compound & space group & system & theory & remark & result \\
\hline
amorphous Si₃₃S₃₂Ga₁₈Se₁₇ & - & - & ML-r2SCAN+D3 & a learned potential made the glass & estimated energy gap excluding band tails 2.0 eV \\
Fm-3m Co2FeAl(100) on P4/nmm BaHfN2(001) & - & - & ML-r2SCAN+rVV10 with HSE06 band edges & this method failed a lab check & φBn 0.4 eV \\
Na₄Ta₃Re₃S₆O₆ & P1̄, no. 2 & - & ML-r2SCAN+rVV10 & - & modulus of rigidity 44 GPa \\
film of hexagonal tungsten carbide (101̄0) on tetragonal germanium dioxide (110) & - & - & ML-r2SCAN+rVV10 with HSE06 band edges & this method failed a lab check & φBn 0.6 eV \\
CaTiN₂ & I4̄2d, no. 122 & (110) face & ML-DFT-r2SCAN & - & valence band maximum below the vacuum level 3.6 eV \\
monolayer bismuth selenide supported on gallium(010) & - & - & ML-r2SCAN+rVV10 & - & unrelaxed W_sep 1.0 J/m^2 \\
Ti₇SnO & P3m1, no. 156 & (011̄1) face & ML-DFT-r2SCAN & - & surface energy γ 1.9 J/m^2 \\
scheelite-type NaLaW₂O₈ & I4̄, no. 82 & - & ML-DFT-r2SCAN & - & modulus of rigidity 31 GPa \\
amorphous Ge47Si10Te35Se8 & - & - & ML-r2SCAN+rVV10 & a learned potential made the glass & formation energy per atom 0.1 eV per atom \\
Ga₂SnSe₄ & Cccm, no. 66 & (221) face, from the bulk band edges & ML-DFT-HSE06 & - & valence band maximum below the vacuum level 5.9 eV \\
Sc impurity in Ni at T = 550 K & - & - & ML-DFT-r2SCAN & - & GB segregation free energy -0.9 eV \\
Mn8Al3Cu9Ru4 & C2/m & - & ML-DFT-r2SCAN & - & bulk modulus B 146 GPa \\
K₃GdAs₂O₈ & P3̄m1, no. 164 & - & ML-DFT-HSE06 & - & electronic dielectric constant 2.7 \\
a-SiO₂/(Au,Sc)Ox/a-HfO₂ (Au:Sc = 75:25 in the interlayer) & - & - & ML-DFT-r2SCAN & a learned potential made the glass; this method failed a lab check; the HfO2 is largely crystalline & Vt shift -0.55 V \\
amorphous S₃₉Se₃₈Ge₂₃ & - & - & ML-r2SCAN with HSE06's shift & a learned potential made the glass; this method failed a lab check & estimated Tauc band gap 2.0 eV \\
Ni₂Rh & P6̄2m, no. 189 & - & ML-DFT-r2SCAN & - & average linear thermal expansivity at room temperature 12 ×10⁻⁶ K⁻¹ \\